Estimates, from a fitted model

# ML-estimated band gap E_g [eV]; ML-estimated mean atomic volume [Å³/atom]; ML-estimated total thermal conductivity [W/(m K)]
LiSb0.3Nb0.7O3 = 3.8 10.6 2.58
Cd6K3P3Se16Zn = 2.4 27 0.67
Cu3SO6 = 2.6 11.6 2.80
P3m1 BiS0.01Te0.99Cl = 0.70 32 0.76
Cs3Sb2Br6.2I2.8 = 2.3 41 0.280
TlGaTe1.5S0.5 = 1.2 29 0.52
ClNPt2 = 1.1 16.9 14.4
K6Ta3.47Nb0.53S22 = 2.0 25 1.07
KSc(IO3)4 = 4.4 15.8 1.08
Si0.95S0.05 = 1.1 20 21.3
EuHO12V4 = 2.4 13.0 2.52
Ba0.57Cd0.43Te = 1.9 36 0.68
CoS2Tl = 0.79 19.9 2.40
P21/c Ce0.4Si0.6Pb2O4 = 2.9 17.0 1.27
SnS1.9Se0.1 = 2.1 23 3.21
WSe1.1Te0.9 = 1.2 23 13.6